| formula | symmetry | case | method | remark | result |
|---|---|---|---|---|---|
| MgBeGe2N4 | Pm | - | ML-evGW0 | - | predicted energy band gap 4.15 eV |
| ThCu<sub>2</sub>Ir | No. 225 | - | ML-r²SCAN | - | shear modulus μ 21.6 GPa |
| ordered In<sub>0.5</sub>Al<sub>0.5</sub>P | No. 115 | oxygen at an interstitial site (O<sub>i</sub>) | an ML model of the study of a defect (r2SCAN, against HSE06's band edges) | further charges may be stable | defect formation enthalpy at mid-gap E<sub>F</sub> under the growth conditions most favourable to the defect 2.41 eV |
| Ca<sub>2</sub>Cu<sub>3</sub>Si<sub>5</sub> | No. 6 | - | ML-r²SCAN | - | formation enthalpy -0.32 eV atom⁻¹ |
| B<sub>28</sub>Te<sub>65</sub>W<sub>7</sub> glass | - | - | ML-r²SCAN | a learned potential made the glass | E<sub>form</sub> 0.03 eV atom⁻¹ |
| SrMoO<sub>4</sub>(112) on top of KNbO<sub>3</sub>(100) | - | - | ML-r2SCAN+rVV10 | this method failed a lab check | work of separation 0.74 J/m2 |
| CuC2NH5Br | P-1 | - | ML-HSE06+D3 | - | formation enthalpy -0.23 eV atom⁻¹ |
| Si<sub>0.62</sub>B<sub>0.26</sub>Al<sub>0.12</sub>O<sub>1.81</sub> glass | - | - | ML-r2SCAN+rVV10 | a learned potential made the glass | tensile modulus 56 GPa |
| MnAl5Co | P4/mbm | - | ML-r²SCAN | without LO-TO splitting | highest-frequency Γ mode without LO–TO splitting 406 cm⁻¹ |
| double-layer TaPt<sub>2</sub>S<sub>2</sub> | - | - | ML-r2SCAN+rVV10 | this method failed a lab check | work of separation 0.413 J/m2 |
| V<sub>3</sub>Pd/Ge(111) stack | - | - | ML-r2SCAN with HSE06 band edges | this method failed a lab check | electron Schottky barrier 0.55 eV |
| KBr(110)–AgMg(110) interface | - | - | ML-r2SCAN+rVV10 | this method failed a lab check | work of separation 0.36 J/m2 |
| SiGe covered by amorphous La<sub>0.7</sub>Al<sub>0.3</sub>O<sub>1.5</sub> | - | - | ML-r2SCAN with hybrid band edges | a learned potential made the glass; this method failed a lab check | conduction-edge offset (barrier for electrons) 2.40 eV |
| Cs<sub>2</sub>Ni<sub>5</sub>Co<sub>2</sub>O<sub>6</sub>(AsO<sub>4</sub>)<sub>2</sub> | No. 2 | (10-2) slab | ML-r2SCAN+U+rVV10 | - | IP 4.54 eV |
| BaSrCu<sub>4</sub>Te<sub>4</sub> | No. 11 | hydrogen at an interstitial site (H<sub>i</sub>) | an ML model of the study of a defect (r2SCAN, against HSE06's band edges) | further charges may be stable | defect formation enthalpy at mid-gap E<sub>F</sub> under the growth conditions most favourable to the defect 1.32 eV |
| Ba<sub>2</sub>ZnWS<sub>6</sub> | No. 225 | - | ML-HSE | - | formation enthalpy -1.22 eV atom⁻¹ |
| a-SiO<sub>2</sub>/a-HfO<sub>2</sub> (oxide layer: 75% Gd + 25% Mo) | - | - | ML-r²SCAN | a learned potential made the glass; this method failed a lab check; the HfO2 is largely crystalline | threshold voltage shift ΔV<sub>th</sub> -0.335 V |
| AlB2-type YSi<sub>2</sub>(10-11)/cubic CdS(110) contact | - | - | ML-r2SCAN+rVV10 with HSE06 band edges | this method failed a lab check | electron Schottky barrier 0.16 eV |
| Y<sub>7</sub>ScO<sub>12</sub> | No. 15 | - | ML-r2SCAN+rVV10 | - | average electron effective mass 0.66 m0 |
| SiSe<sub>2</sub> | No. 72 | bromine substitutional on selenium (BrSe) | ML-r2SCAN+rVV10 with HSE06 band edges | further charges may be stable | charge-state transition level (+1/0) referenced to the VBM 1.51 eV |
| Zr<sub>5</sub>Pd<sub>4</sub> | No. 193 | (11-22) slab | ML-r²SCAN | - | fluorine adsorption energy calculated with the r²SCAN functional -2.94 eV |
| K<sub>2</sub>P | No. 62 | (001) slab | ML-r²SCAN | - | E<sub>surf</sub> 0.27 J/m2 |
| Cs<sub>2</sub>NaSmF<sub>6</sub> | No. 20 | - | ML-r²SCAN | - | average electron effective mass 0.51 m0 |
| F-43m GaSb(110) on Immm RbO(001), fit 2 | - | - | ML-r2SCAN+rVV10 with HSE06 band edges | - | hole barrier from the film into the substrate 0.34 eV |
| P-3m1 BaMg2Sb2(0001) on R3m InSe(0001) | - | - | ML-r2SCAN+rVV10 with HSE06 band edges | - | hole barrier from the film into the substrate 1.44 eV |
| Gd<sub>2</sub>(BO<sub>3</sub>)F<sub>3</sub> | No. 14 | - | ML-r²SCAN | - | formation enthalpy -3.69 eV atom⁻¹ |
| amorphous Fe67B19Si14 | - | - | ML-r²SCAN | a learned potential made the glass | E<sub>form</sub> -0.05 eV atom⁻¹ |
| TlBaBi<sub>2</sub> | No. 129 | - | ML-r²SCAN | - | shear modulus μ 13.3 GPa |
| YGaO3 | Pnma | Cl on O's site | ML-HSE | further charges may be stable | charge-state transition level (+1/0) referenced to the VBM 5.74 eV |
| amorphous Ti64Ni36 oxide | - | - | ML-r2SCAN+rVV10 | a learned potential made the glass | E<sub>form</sub> -2.85 eV atom⁻¹ |
| monolayer phosphorene in contact with IrTe<sub>2</sub> | - | - | ML-r2SCAN+rVV10 with HSE06 band edges | this method failed a lab check | electron Schottky barrier 1.07 eV |
| RuO<sub>2</sub> | No. 164 | fluorine substitutional on oxygen (FO), in the growth that favours it most | ML-r2SCAN+rVV10 with HSE06 band edges | further charges may be stable | formation energy with the Fermi level at midgap 0.43 eV |